Estimates from a network trained on simulations for real and hypothetical materials (not calculations).

Calculations on amorphous Fe80Si13Al7 oxynitride with 43% N with ML-r2SCAN with HSE06's shift (remark: a learned potential made the glass; this method failed a lab check) yield an estimated optical band gap (Tauc) of 3.18 eV.
With ML-r2SCAN with HSE06's shift, we obtain for amorphous Mg₁₆S₈₄ (at.%) (remark: a learned potential made the glass; this method failed a lab check) an estimated optical band gap (Tauc) of 2.51 eV.
With ML-r2SCAN with HSE06's shift, we obtain for amorphous SiO₂–B₂O₃–P₂O₅–Li₂O (81.7 mol% SiO₂, 12.4 mol% B₂O₃, 3.6 mol% P₂O₅, 2.4 mol% Li₂O) (remark: a learned potential made the glass; this method failed a lab check) an estimated optical band gap (Tauc) of 7.99 eV.
Calculations on amorphous SiO₂–B₂O₃–Ta₂O₅ (73.4 mol% SiO₂, 17.1 mol% B₂O₃, 9.5 mol% Ta₂O₅) with ML-r2SCAN with HSE06's shift (remark: a learned potential made the glass; this method failed a lab check) yield an estimated optical band gap (Tauc) of 5.64 eV.
Calculations on amorphous SiO₂-ZrO₂-HfO₂ (molar ratio 79:13:8) with ML-r2SCAN with HSE06's shift (remark: a learned potential made the glass; this method failed a lab check) yield an estimated optical band gap (Tauc) of 6.05 eV.
Calculations on amorphous Si54B32Al9Sc5 oxide with ML-r2SCAN with HSE06's shift (remark: a learned potential made the glass; this method failed a lab check) yield an estimated optical band gap (Tauc) of 6.78 eV.
With ML-r2SCAN with HSE06's shift, we obtain for amorphous TiO₂–Al₂O₃–HfO₂ (50.9 mol% TiO₂, 21.2 mol% Al₂O₃, 27.9 mol% HfO₂) (remark: a learned potential made the glass; this method failed a lab check) an estimated optical band gap (Tauc) of 4.24 eV.
Calculations on amorphous In64Au14S14W8 oxide with ML-r2SCAN with HSE06's shift (remark: a learned potential made the glass; this method failed a lab check) yield an estimated optical band gap (Tauc) of 3.24 eV.
Calculations on amorphous B₂O₃–P₂O₅–SrO–ZrO₂ (44 mol% B₂O₃, 16 mol% P₂O₅, 24 mol% SrO, 16 mol% ZrO₂) with ML-r2SCAN with HSE06's shift (remark: a learned potential made the glass; this method failed a lab check) yield an estimated optical band gap (Tauc) of 6.17 eV.
Calculations on amorphous In₁₄Si₂₈Se₅₈ (at.%) with ML-r2SCAN with HSE06's shift (remark: a learned potential made the glass; this method failed a lab check) yield an estimated optical band gap (Tauc) of 1.83 eV.
Calculations on amorphous Ta₂O₅–ZrO₂ (68.1 mol% Ta₂O₅, 31.9 mol% ZrO₂) with ML-r2SCAN with HSE06's shift (remark: a learned potential made the glass; this method failed a lab check) yield an estimated optical band gap (Tauc) of 4.69 eV.
With ML-r2SCAN with HSE06's shift, we obtain for amorphous Ta₂O₅–Nb₂O₅–GeO₂ (73.4 mol% Ta₂O₅, 10.1 mol% Nb₂O₅, 16.5 mol% GeO₂) (remark: a learned potential made the glass; this method failed a lab check) an estimated optical band gap (Tauc) of 4.56 eV.
With ML-r2SCAN with HSE06's shift, we obtain for amorphous Sn44In24W18Cu14 oxide (remark: a learned potential made the glass; this method failed a lab check) an estimated optical band gap (Tauc) of 3.20 eV.
Calculations on amorphous Sc₀.₅₈La₀.₄₂ON₀.₃₃ with ML-r2SCAN with HSE06's shift (remark: a learned potential made the glass; this method failed a lab check) yield an estimated optical band gap (Tauc) of 3.40 eV.
Calculations on amorphous Cu66Sr34 oxide with ML-r2SCAN with HSE06's shift (remark: a learned potential made the glass; this method failed a lab check) yield an estimated optical band gap (Tauc) of 3.40 eV.
Calculations on amorphous Sb8Te49Sn43 with ML-r2SCAN with HSE06's shift (remark: a learned potential made the glass; this method failed a lab check) yield an estimated optical band gap (Tauc) of 0.41 eV.
With ML-r2SCAN with HSE06's shift, we obtain for amorphous Sb₁₆B₂₆Se₂₆S₃₂ (at.%) (remark: a learned potential made the glass; this method failed a lab check) an estimated optical band gap (Tauc) of 2.01 eV.
With ML-r2SCAN with HSE06's shift, we obtain for amorphous La₂O₃–ZrO₂–Bi₂O₃ (35.8 mol% La₂O₃, 54 mol% ZrO₂, 10.2 mol% Bi₂O₃) (remark: a learned potential made the glass; this method failed a lab check) an estimated optical band gap (Tauc) of 4.06 eV.
With ML-r2SCAN with HSE06's shift, we obtain for amorphous HfO₂–ZnO (92 mol% HfO₂, 8 mol% ZnO) (remark: a learned potential made the glass; this method failed a lab check) an estimated optical band gap (Tauc) of 5.39 eV.
With ML-r2SCAN with HSE06's shift, we obtain for amorphous In₂O₃–SiO₂–Ga₂O₃ (70.2 mol% In₂O₃, 24.6 mol% SiO₂, 5.3 mol% Ga₂O₃) (remark: a learned potential made the glass; this method failed a lab check) an estimated optical band gap (Tauc) of 2.44 eV.
Calculations on amorphous Ge9Ag4Te67S20 with ML-r2SCAN with HSE06's shift (remark: a learned potential made the glass; this method failed a lab check) yield an estimated optical band gap (Tauc) of 0.53 eV.
With ML-r2SCAN with HSE06's shift, we obtain for amorphous Al52Ta48 oxide (remark: a learned potential made the glass; this method failed a lab check) an estimated optical band gap (Tauc) of 4.89 eV.
With ML-r2SCAN with HSE06's shift, we obtain for amorphous ZrO₂–Ta₂O₅–TiO₂ (63.6 mol% ZrO₂, 15.6 mol% Ta₂O₅, 20.8 mol% TiO₂) (remark: a learned potential made the glass; this method failed a lab check) an estimated optical band gap (Tauc) of 4.46 eV.
Calculations on amorphous Si71Mn29 oxynitride with 30% N with ML-r2SCAN with HSE06's shift (remark: a learned potential made the glass; this method failed a lab check) yield an estimated optical band gap (Tauc) of 3.95 eV.
With ML-r2SCAN with HSE06's shift, we obtain for amorphous HfO₂–ZnO–BaO (59 mol% HfO₂, 26 mol% ZnO, 15 mol% BaO) (remark: a learned potential made the glass; this method failed a lab check) an estimated optical band gap (Tauc) of 4.99 eV.
Calculations on amorphous ZrO₂–Y₂O₃–La₂O₃ (91.3 mol% ZrO₂, 5.4 mol% Y₂O₃, 3.3 mol% La₂O₃) with ML-r2SCAN with HSE06's shift (remark: a learned potential made the glass; this method failed a lab check) yield an estimated optical band gap (Tauc) of 5.13 eV.
With ML-r2SCAN with HSE06's shift, we obtain for amorphous As₁₆Sb₄₆Te₁₃S₂₅ (at.%) (remark: a learned potential made the glass; this method failed a lab check) an estimated optical band gap (Tauc) of 0.58 eV.
Calculations on amorphous SiO₂–TiO₂–Al₂O₃ (62.7 mol% SiO₂, 29.2 mol% TiO₂, 8.1 mol% Al₂O₃) with ML-r2SCAN with HSE06's shift (remark: a learned potential made the glass; this method failed a lab check) yield an estimated optical band gap (Tauc) of 4.63 eV.
Calculations on amorphous Bi₁₁Ge₃₉Sb₅₀ (at.%) with ML-r2SCAN with HSE06's shift (remark: a learned potential made the glass; this method failed a lab check) yield an estimated optical band gap (Tauc) of 0.27 eV.
With ML-r2SCAN with HSE06's shift, we obtain for amorphous B₅₁Se₁₄S₃₅ (at.%) (remark: a learned potential made the glass; this method failed a lab check) an estimated optical band gap (Tauc) of 2.76 eV.
Calculations on amorphous Sb17Te70Se13 with ML-r2SCAN with HSE06's shift (remark: a learned potential made the glass; this method failed a lab check) yield an estimated optical band gap (Tauc) of 0.55 eV.
With ML-r2SCAN with HSE06's shift, we obtain for amorphous TeO₂–Nb₂O₅–TiO₂ (51.8 mol% TeO₂, 17.6 mol% Nb₂O₅, 30.6 mol% TiO₂) (remark: a learned potential made the glass; this method failed a lab check) an estimated optical band gap (Tauc) of 3.69 eV.